Machine-learning estimates, not calculations

[surrogate HSE06] monoclinic HfO2, Fe on Hf's site next to Lu on Hf's site: reaction energy gain for Fe_Hf(-1) + Lu_Hf(-1) → Fe_Hf–Lu_Hf(-2) = -0.14 eV
[ML-predicted HSE06] α-quartz SiO2 (space group P3221), 1NN complex of a single Li interstitial with the C-on-O substitution: defect-pair binding energy for C_O(0) + Li_i(+1) → C_O–Li_i(+1) = -0.04 eV
[ML-HSE06] silicon, single Cu interstitial paired with Se substituting for Si at nearest-neighbour distance: Fermi-level-dependent binding energy at the conduction band's bottom = 0.78 eV
[ML-HSE06] 4H-SiC, nearest-neighbor pair of interstitial silicon and tungsten in place of one silicon atom: pair binding energy for a Fermi level at the valence band's top = -1.53 eV